Estimates from a network trained on simulations for real and hypothetical materials (not first-principles results)

| Compound | Symmetry | Case | Theory | Result |
|---|---|---|---|---|
| YTe2Si2 | P-3m1 | (01-11) surface | ML-RPBE | adsorption energy of Cl by RPBE -1.07 eV |
| tetragonal Sc₂RhPt₉ (103) | P4/mmm, tetragonal | - | ML-BEEF-vdW, on RPBE's structures | adsorption energy of H by BEEF-vdW -0.53 eV |
| tetragonal LaNbO (101) | P4/nmm, tetragonal | - | ML-DFT-r2SCAN | adsorption energy of O by r2SCAN -3.09 eV |
| orthorhombic Hf₆Co₅SiP₇ (100) | Pnma, orthorhombic | - | an ML model of the study of adsorption in HSE06 (starting from r2SCAN's structures) | adsorption energy of NH3 by HSE06 -1.44 eV |
| Sc3BSe6 | Pnma | (010) surface | an ML model of the study of adsorption in HSE06 (starting from r2SCAN's structures) | adsorption energy of Cl by HSE06 -0.46 eV |
| Ni7In2BN2 | Amm2 | (010) surface | ML-RPBE | adsorption energy of CO by RPBE -1.20 eV |
| IrBi2 | P-1 | (101) surface | ML-DFT-r2SCAN | adsorption energy of H by r2SCAN -0.26 eV |
| CoPN2 | I-42d | (310) surface | ML-BEEF-vdW, on RPBE's structures | adsorption energy of H by BEEF-vdW -0.81 eV |
| LiAgGa2S4 | Pmn21 | (010) surface | an ML model of the study of adsorption in HSE06+D4 (starting from r2SCAN's structures) | adsorption energy of O by HSE06+D4 2.13 eV |
| cubic Zn₂CaGa (110) | Fm-3m, cubic | - | ML-DFT-r2SCAN | adsorption energy of H by r2SCAN -0.33 eV |
| orthorhombic Y₄TiSb₅ (001) | Pmma, orthorhombic | - | an ML model of the study of adsorption in HSE06+D4 (starting from r2SCAN+rVV10's structures) | adsorption energy of O by HSE06+D4 -0.65 eV |
| monoclinic Hf₄V₂N₂Ge₄B₃ (001) | C2/c, monoclinic | - | an ML model of the study of adsorption in HSE06 (starting from r2SCAN's structures) | adsorption energy of H by HSE06 -0.36 eV |
| monoclinic RhNi₂Ge₄ (20-1) | C2/m, monoclinic | - | ML-RPBE | adsorption energy of CO by RPBE -0.98 eV |
| orthorhombic Co₁₀GaMn₃ (102) | Pnma, orthorhombic | - | an ML model of the study of adsorption in HSE06+D4 (starting from r2SCAN's structures) | adsorption energy of H by HSE06+D4 -0.89 eV |
| orthorhombic V₂RhSi (112) | Immm, orthorhombic | - | ML-RPBE | adsorption energy of OOH by RPBE 2.28 eV |
| ZrMn5Al7 | Imm2 | (010) surface | ML-DFT-r2SCAN | adsorption energy of NH3 by r2SCAN -1.10 eV |